These calculated values have been blurred a little, so none is exact

{"formula": "zincblende GaAs", "sg": "F-43m", "case": "C–vacancy complex (C(As)–V(As))", "xc": "approximate HSE06", "remark": "v_As can rearrange into a lower defect", "binding energy of the complex ((C(As)–V(As))[0] from C(As)[-] + V(As)[+], > 0 is attractive) [eV]": 0.64}
{"formula": "zincblende Si0.5Ge0.5", "case": "Ga–Ga complex (Ga(Si)–Ga(Si)), ordered alloy", "xc": "approximate HSE06", "binding energy of the complex (Fermi level at the conduction band minimum, > 0 is attractive) [eV]": -0.15}
{"formula": "alpha-Al2O3", "sg": "R-3c", "case": "C on O's site next to Ca on Al's site", "xc": "approximate HSE06", "E(-/+) - E_VBM [eV]": 3.52}
{"formula": "m-HfO2", "case": "C–Ta complex (C(O)–Ta(Hf))", "xc": "approximate HSE06", "binding energy of the complex ((C(O)–Ta(Hf))[-] from C(O)[2-] + Ta(Hf)[+], > 0 is attractive) [eV]": 1.16}
{"formula": "fluorite CaF2", "case": "vacancy–H complex (V(F)–H(i))", "xc": "approximate HSE06", "remark": "the atom fills the vacancy", "E_CBM - E(0/2+) [eV]": 4.45}
{"formula": "zincblende BAs", "case": "Si–vacancy complex (Si(B)–V(B))", "xc": "approximate HSE06", "E(2-/-) - E_VBM [eV]": 1.19}
{"formula": "diamond cubic Si", "sg": "Fd-3m", "case": "Bi–vacancy pair (E center) (Bi(Si)–V(Si))", "xc": "approximate HSE06", "binding energy of the complex ((Bi(Si)–V(Si))[+] from Bi(Si)[+] + V(Si)[0], > 0 is attractive) [eV]": 1.88}
{"formula": "beta-Ga2O3", "sg": "C2/m", "case": "C on O's site next to N on O's site", "xc": "approximate HSE06", "E(-/+) - E_VBM [eV]": 2.88}
{"formula": "cubic Y2O3", "sg": "Ia-3", "case": "Ge on Y's site next to Hf on Y's site", "xc": "approximate HSE06", "binding energy of the complex ((Ge(Y)–Hf(Y))[2+] from Ge(Y)[+] + Hf(Y)[+], > 0 is attractive) [eV]": -0.14}
{"formula": "monoclinic ZrO2", "sg": "P21/c", "case": "Si on Zr's site next to Ti on Zr's site", "xc": "approximate HSE06", "binding energy of the complex ((Si(Zr)–Ti(Zr))[+] from Si(Zr)[+] + Ti(Zr)[0], > 0 is attractive) [eV]": 0.2}
{"formula": "InGaZnO4", "sg": "P2/m", "case": "Mg–vacancy complex (Mg(Zn)–V(O)), ordered alloy", "xc": "approximate HSE06", "binding energy of the complex ((Mg(Zn)–V(O))[0] from Mg(Zn)[0] + V(O)[0], > 0 is attractive) [eV]": -0.64}
{"formula": "wurtzite GaN", "sg": "P6_3mc", "case": "interstitial Ru diffusion, +2 charge state", "xc": "approximate r2SCAN", "remark": "At the highest saddle the closed shell isn't the lowest electronic state; If the spin changes on the way, to 2 unpaired electrons, the barrier in r2SCAN could be as low as 2.25 eV; If the spin changes on the way, to 2 unpaired electrons, the barrier in HSE06 could be as low as 2.46 eV", "2D migration barrier in the (0 0 1) plane [eV]": 2.75}
{"formula": "zincblende ZnSe", "sg": "F-43m", "case": "interstitial Ti diffusion, +1 charge state, unpaired electrons: 3", "xc": "approximate HSE06", "remark": "The search reached its limit of time before it had tried every likely hop, so a lower path is likelier than usual; If the spin changes on the way, to 1 unpaired electrons, the barrier in r2SCAN could be as low as 1.28 eV", "three-dimensional migration energy [eV]": 1.56}
{"formula": "h-BN", "sg": "P63/mmc", "case": "C on N's site next to a vacancy of B", "xc": "approximate HSE06", "remark": "C_N–v_B(-3) may not be converged; C_N–v_B can rearrange into a lower defect", "E(3-/2-) - E_VBM [eV]": 4.73}
{"formula": "garnet Y3Al5O12", "sg": "Ia-3d", "case": "interstitial C diffusion, -2 charge state", "xc": "approximate r2SCAN", "three-dimensional migration energy [eV]": 1.28}
{"formula": "hexagonal La2O3", "case": "F–vacancy complex (F(O)–V(La))", "xc": "approximate HSE06", "remark": "the host may rearrange around F_O–v_La(0); F_O–v_La can rearrange into a lower defect", "E(2-/0) - E_VBM [eV]": 1.39}
{"formula": "rocksalt MgO", "sg": "Fm-3m", "case": "interstitial Pt diffusion, +2 charge state", "xc": "approximate r2SCAN", "three-dimensional migration energy [eV]": 0.97}
{"formula": "romarchite (SnO)", "case": "H–H complex (H(i)–H(i))", "xc": "approximate HSE06", "binding energy of the complex ((H(i)–H(i))[2+] from H(i)[+] + H(i)[+], > 0 is attractive) [eV]": -0.13}
{"formula": "ZrSiO4", "sg": "I4_1/amd", "case": "oxygen–zirconium divacancy (V(O)–V(Zr))", "xc": "approximate HSE06", "remark": "the host may rearrange around v_Zr(0)", "binding energy of the complex (neutral pair from neutral constituents, > 0 is attractive) [eV]": 7.03}
{"formula": "LaAlO3", "sg": "R-3c", "case": "Cu migration by the interstitial mechanism, rhombohedral, charge +1", "xc": "approximate r2SCAN", "three-dimensional migration energy [eV]": 1.41}
{"formula": "zincblende InP", "case": "Si–vacancy complex (Si(In)–V(P))", "xc": "approximate HSE06", "binding energy of the complex ((Si(In)–V(P))[2+] from Si(In)[+] + V(P)[+], > 0 is attractive) [eV]": -0.52}
{"formula": "α-quartz SiO2", "sg": "P3221", "case": "P on Si's site next to a vacancy of O", "xc": "approximate HSE06", "binding energy of the complex (neutral pair from neutral constituents, > 0 is attractive) [eV]": 1.18}
{"formula": "zincblende ZnS", "sg": "F-43m", "case": "V(S)-mediated O(S) diffusion, neutral", "xc": "approximate HSE06", "three-dimensional migration energy [eV]": 3.41}
{"formula": "wurtzite AlN", "sg": "P6_3mc", "case": "Sc–Y complex (Sc(Al)–Y(Al))", "xc": "approximate HSE06", "binding energy of the complex (neutral pair from neutral constituents, > 0 is attractive) [eV]": 0.61}
{"formula": "3C-SiC", "sg": "F-43m", "case": "interstitial B diffusion, +3 charge state", "xc": "approximate HSE06", "three-dimensional migration energy [eV]": 3.08}
{"formula": "cubic Sc2O3", "case": "Zr–H complex (Zr(Sc)–H(i))", "xc": "approximate HSE06", "E(2-/0) - E_VBM [eV]": 5.68}
{"formula": "β-Si3N4", "case": "Al–O complex (Al(Si)–O(N))", "xc": "approximate HSE06", "remark": "the host may rearrange around Al_Si–O_N(-2)", "E_CBM - E(2-/0) [eV]": 0.94}
{"formula": "zincblende GaP", "sg": "F-43m", "case": "interstitial As diffusion, +1 charge state", "xc": "approximate r2SCAN", "three-dimensional migration energy [eV]": 0.85}
{"formula": "zincblende CdTe", "sg": "F-43m", "case": "Ag–Na complex (Ag(Cd)–Na(Cd))", "xc": "approximate HSE06", "binding energy of the complex (neutral pair from neutral constituents, > 0 is attractive) [eV]": 0.69}
{"formula": "HfSiO4", "sg": "I41/amd", "case": "vacancy of Si next to interstitial H", "xc": "approximate HSE06", "remark": "v_Si(-4) may not be converged; v_Si can rearrange into a lower defect", "binding energy of the complex (Fermi level at the conduction band minimum, > 0 is attractive) [eV]": -0.84}
{"formula": "wurtzite ZnO", "sg": "P63mc", "case": "Cu on Zn's site next to S on O's site", "xc": "approximate HSE06", "remark": "Cu_Zn–S_O can rearrange into a lower defect; at or just beyond a band edge in HSE06", "acceptor ionization energy (-/0) [eV]": 2.86}
{"formula": "Si2N2O", "sg": "Cmc21", "case": "B on Si's site next to P on Si's site", "xc": "approximate HSE06", "E(2-/0) - E_VBM [eV]": 5.68}